Estimates from a network trained on simulations (not first-principles results).

Calculations on the interchange of one Ni atom and one W atom in WNiCa<sub>2</sub>O<sub>6</sub> (Fm-3m, no. 225) (charge: 0) with ML-r2SCAN+U yield an energy to exchange two nearby atoms of 3.19 eV.

Calculations on the interchange of one Sb atom and one Ba atom in BaSbS<sub>3</sub> (P2<sub>1</sub>/c, no. 14) (charge: 0) with ML-r2SCAN yield an energy to exchange two nearby atoms of 1.45 eV.

Calculations on the interchange of one Ag atom and one Pt atom in AgPt<sub>3</sub> (Pm-3m, no. 221) (charge: 0) with ML-r2SCAN yield an energy to exchange two nearby atoms of 0.11 eV.

With ML-r2SCAN, we obtain for the interchange of one Na atom and one Mg atom in Cu<sub>2</sub>VMgThNaO<sub>8</sub> (P-1, no. 2) (charge: 0) an energy to exchange two nearby atoms of 0.97 eV.

With ML-r2SCAN, we obtain for the interchange of one S atom and one Ti atom in Ti<sub>3</sub>S (P4<sub>2</sub>/nbc, no. 133) (charge: 0) an energy to exchange two nearby atoms of 2.99 eV.

Calculations on the interchange of one Pd atom and one Sn atom in SnPdLi<sub>4</sub>O<sub>6</sub> (C2, no. 5) (charge: 0) with ML-r2SCAN yield an energy to exchange two nearby atoms of 0.23 eV.

With ML-r2SCAN, we obtain for the interchange of one Si atom and one Ti atom in titanium monosilicide (Pnma, no. 62) (charge: 0) an energy to exchange two nearby atoms of 4.82 eV.

With ML-r2SCAN, we obtain for the interchange of one Fe atom and one Si atom in FeLaSi<sub>2</sub> (P4/mmm, no. 123) (charge: 0) an energy to exchange two nearby atoms of 1.49 eV.

With ML-r2SCAN, we obtain for the interchange of one Ta atom and one Pd atom in TcPdTa (Pmma, no. 51) (charge: 0) an energy to exchange two nearby atoms of 0.97 eV.

Calculations on the interchange of one Cl atom and one S atom in C<sub>6</sub>H<sub>4</sub>Cl<sub>2</sub>O<sub>2</sub>S (P2<sub>1</sub>/c, no. 14) (charge: 0) with ML-r2SCAN yield an energy to exchange two nearby atoms of 1.34 eV.

With ML-r2SCAN+rVV10, we obtain for the interchange of one Cd atom and one Mg atom in Sn<sub>2</sub>CdMgAs<sub>4</sub> (I-4, no. 82) (charge: 0) an energy to exchange two nearby atoms of -0.05 eV.

With ML-r2SCAN, we obtain for the interchange of one Ba atom and one Ti atom in barium titanate (Pnma, no. 62) (charge: 0) an energy to exchange two nearby atoms of 6.19 eV.